ML estimates for possibly hypothetical materials (not calculations)

Within ML-r²SCAN+rVV10 and r²SCAN, TeS$_{2}$ (Ama2, No. 40) is found to have a max. coupling kt² of 19.3 %. the LaOF(101)/GaAs(111)A heterojunction, coincidence cell 3 was studied in ML-r²SCAN+rVV10 with HSE06 band edges, where its barrier height for electrons going from GaAs to LaOF equals 1.8 eV.